Estimates, from a fitted model

# ML-estimated melting temperature [K]
Ag$_5$Te$_3$ (No. 140) = 1036
HfI$_{2.79}$Cl$_{0.31}$ = 891
Zr3Ru = 1637
BiK = 815
SnRbBr$_3$ = 603
Tl$_2$GeP$_2$S$_6$ = 739
SrEu2Si2 = 1499
B4 Fe4 Sm1 = 1912
CoTiC$_2$ = 1923
V$_3$Ta$_2$La$_3$Sb$_2$O$_{20}$ = 1747
PtS2Cl6 = 410
Nb$_3$Zr = 2175
Y26Co8In9 = 1207
CuIn$_2$S$_3$F = 1154
Ag$_3$Zr = 1377
Cd$_3$BaF$_8$ = 1277
TbK$_3$I$_6$ = 898
In$_2$Cr$_2$Gd$_3$F$_{21}$ = 1202
Cl4I3Sr2Y = 965
Mo5B3 = 2670
CdBi = 454
MnAs$_4$ = 1035
NaTeCl3 (R3m) = 500
O$_7$AsTm$_3$ = 2069